A fitted model's guesses for real and hypothetical materials (not calculations).

We ran ML-r2SCAN meta-GGA on Si(100) contacted by Fe3Si, with segregated Ge and found that its interface energy is 2.1 J/m².
We ran ML-r2SCAN meta-GGA on TiRh3 on BeTe(001) and found that its interface energy is 0.6 J/m².
When β-Ga2O3(001) contacted by ScNiGa2 is calculated with ML-r2SCAN meta-GGA, the interface energy is -0.6 J/m².
We ran ML-r2SCAN meta-GGA on Si(100) contacted by Ca2N and found that its interface energy is 0.0 J/m².
When WB on 6H-SiC(0001) is calculated with ML-r2SCAN meta-GGA, the interface energy is 2.4 J/m².
When InGaAs2(110) contacted by PdGa5 is calculated with ML-r2SCAN meta-GGA, the interface energy is 0.5 J/m².
We ran ML-r2SCAN meta-GGA on AlAs(001) contacted by TaB and found that its interface energy is 2.2 J/m².
We ran ML-r2SCAN meta-GGA on AlSb(001) contacted by NbPt2 and found that its interface energy is 0.2 J/m².
When O-terminated diamond(111) contacted by LaOs2 is calculated with ML-r2SCAN meta-GGA, the interface energy is -4.6 J/m².
When Si(111) contacted by PdH is calculated with ML-r2SCAN meta-GGA, the interface energy is -1.1 J/m².
We ran ML-r2SCAN meta-GGA on Co on H-terminated diamond(110) and found that its interface energy is 2.2 J/m².
When V3Si on H-terminated diamond(001) is calculated with ML-r2SCAN meta-GGA, the interface energy is 2.6 J/m².